Machine-learning estimates, not calculations

We ran surrogate HSE06 on the C_i-Mn_i complex in monoclinic ZrO2 (remark: shallow levels aren't counted) and found that its ε(-2/-3) measured down from the conduction band edge is 0.25 eV.